Estimates, from a fitted model

For each compound: ML-estimated highest zone-center phonon frequency [cm⁻¹]; ML-estimated heat conductivity [W m⁻¹ K⁻¹]
GeMnSe3: 327 2.78
NiIn2O4 (P-3m1): 659 6.9
N0.04O3.96H10: 3753 2.67
AgAsN2: 882 4.96
F: 1108 2.33
CdClSe2: 259 0.92
CaMn2S4 (I41/amd): 373 2.15
Cl6MoRb2: 355 1.02